ML estimates

When TiO_x-inserted amorphous SiO2/HfO2 at a cation dose of 3.6×10¹⁴ cm⁻² is calculated with ML-DFT (r2SCAN) (remark: a learned potential made the glass; this method failed a lab check; the HfO2 is largely crystalline), the threshold shift is -0.090 V. When BiO_x-inserted amorphous SiO2/HfO2 at a cation dose of 10.9×10¹⁴ cm⁻² is calculated with ML-DFT (r2SCAN) (remark: a learned potential made the glass; this method failed a lab check; the HfO2 is largely crystalline), the threshold shift is -0.719 V.